| Compound | Method | Predicted Eg(first layer) [eV] |
|---|---|---|
| Ge₀.₇₁₈₇₅Si₀.₂₈₁₂₅/Ge₀.₀₆₂₅Si₀.₉₃₇₅ heterostructure, pseudomorphic on Si₀.₇₂Ge₀.₂₈(001) | ML-HSE06 with spin–orbit coupling | 0.77 |
| Ga₀.₀₆₂₅In₀.₉₃₇₅As/In₀.₃₁₂₅Al₀.₆₈₇₅As₀.₃₁₂₅Sb₀.₆₈₇₅ heterostructure, pseudomorphic on In₀.₈₇₅Al₀.₁₂₅As(001) | ML-HSE06 with spin–orbit coupling | 0.306 |
| AlSb₀.₈₁₂₅As₀.₁₈₇₅/In₀.₁₈₇₅Al₀.₈₁₂₅P₀.₅Sb₀.₅ heterostructure, pseudomorphic on GaSb(110) | ML-HSE06 with spin–orbit coupling | 1.50 |
| InAs/Al0.875Ga0.125As0.1875Sb0.8125 on AlP(001) | ML-HSE06 with spin–orbit coupling | 0.321 |
| GaAs/ZnSe0.625Te0.375 on InP(001) | ML-HSE06 with spin–orbit coupling | 0.70 |
| MgS/In0.4375Ga0.5625As on AlAs0.55Sb0.45(001) | ML-HSE06 with spin–orbit coupling | 4.01 |
| GaAs0.625Sb0.375/GaAs on GaAs0.625Sb0.375(001) | ML-HSE06 with spin–orbit coupling | 0.75 |
| In0.4375Al0.5625As/In0.6875Al0.3125As on In0.25Ga0.75As(001) | ML-HSE06 with spin–orbit coupling | 1.63 |
| In0.4375Ga0.5625As/GaSb on GaSb(001) | ML-HSE06 with spin–orbit coupling | 0.242 |
| ZnSe₀.₅₆₂₅S₀.₄₃₇₅/Zn₀.₂₅Cd₀.₁₈₇₅Mg₀.₅₆₂₅S heterostructure, pseudomorphic on GaAs(001) | ML-HSE06 with spin–orbit coupling | 2.53 |
| In₀.₂₅Ga₀.₇₅As₀.₃₁₂₅Sb₀.₆₈₇₅/InP heterostructure, pseudomorphic on GaP(001) | ML-HSE06 with spin–orbit coupling | 0.303 |
| Ge₀.₄₀₆₂₅Si₀.₅₉₃₇₅/Ge₀.₅Si₀.₅ heterostructure, pseudomorphic on Si(001) | ML-HSE06 with spin–orbit coupling | 0.83 |
| In0.25Al0.375Ga0.375As/AlAs0.75Sb0.25 on InP(001) | ML-HSE06 with spin–orbit coupling | 1.19 |
| In0.375Al0.625P0.9375Sb0.0625/ZnS0.25Te0.75 on GaAs(001) | ML-HSE06 with spin–orbit coupling | 1.93 |
| Ga₀.₁₈₇₅In₀.₈₁₂₅As/In₀.₃₇₅Al₀.₅₆₂₅Ga₀.₀₆₂₅As heterostructure, pseudomorphic on InP(110) | ML-HSE06 with spin–orbit coupling | 0.441 |
| In0.5Ga0.5As/AlAs0.6875Sb0.3125 on InAs0.0625P0.9375(110) | ML-HSE06 with spin–orbit coupling | 0.62 |
| In0.8125Ga0.1875As/In0.5Al0.5As on InP(001) | ML-HSE06 with spin–orbit coupling | 0.414 |
| In0.1875Al0.8125N/Al0.625Ga0.375N on GaN(0001) | ML-HSE06 with spin–orbit coupling | 3.79 |
| Al₀.₇₅Ga₀.₂₅As₀.₇₅Sb₀.₂₅/Ge heterostructure, pseudomorphic on Si₀.₇₅Ge₀.₂₅(001) | ML-HSE06 with spin–orbit coupling | 1.12 |
| In₀.₆₂₅Al₀.₁₂₅Ga₀.₂₅Sb/Al₀.₁₈₇₅In₀.₈₁₂₅Sb heterostructure, pseudomorphic on InSb(001) | ML-HSE06 with spin–orbit coupling | 0.171 |
| Ga₀.₇₅In₀.₂₅As/AlP₀.₆₈₇₅As₀.₃₁₂₅ heterostructure, pseudomorphic on GaAs(110) | ML-HSE06 with spin–orbit coupling | 0.97 |
| Al0.125Ga0.875As/In0.375Al0.625As0.8125Sb0.1875 on GaAs(001) | ML-HSE06 with spin–orbit coupling | 1.44 |
| InAs0.125P0.875/ZnSe0.625Te0.375 on MgS0.1875Se0.8125(001) | ML-HSE06 with spin–orbit coupling | 1.25 |
| Al₀.₃₇₅Ga₀.₆₂₅As₀.₅₆₂₅P₀.₄₃₇₅/In₀.₁₈₇₅Ga₀.₈₁₂₅P₀.₁₂₅Sb₀.₈₇₅ heterostructure, pseudomorphic on InP(001) | ML-HSE06 with spin–orbit coupling | 1.24 |